amorphous Co60Si6B34 (at.%) by ML-r²SCAN (remark: a learned potential made the glass) => ΔE_form -0.06 eV per atom
amorphous Ge58Si28Te14 (at.%) by ML-r2SCAN+rVV10 (remark: a learned potential made the glass) => ΔE_form 0.16 eV per atom
amorphous Ba9Ge22As29Se40 (at.%) by ML-r2SCAN+rVV10 (remark: a learned potential made the glass) => ΔE_form -0.29 eV per atom
amorphous SiO2–TiO2 (76 mol% SiO2, 24 mol% TiO2) by ML-r2SCAN+rVV10 (remark: a learned potential made the glass) => ΔE_form -3.03 eV per atom
amorphous Al85Y15 oxynitride with 17% N by ML-r2SCAN+rVV10 (remark: a learned potential made the glass) => ΔE_form -2.97 eV per atom
amorphous B95H5 (2.391 g/cc) by ML-r2SCAN+rVV10 (remark: a learned potential made the glass) => ΔE_form 0.23 eV per atom
amorphous In22Sn11Te67 (at.%) by ML-r2SCAN+rVV10 (remark: a learned potential made the glass) => ΔE_form -0.17 eV per atom
amorphous Si63N20H9B8 (2.279 g/cc) by ML-r2SCAN+rVV10 (remark: a learned potential made the glass) => ΔE_form -0.16 eV per atom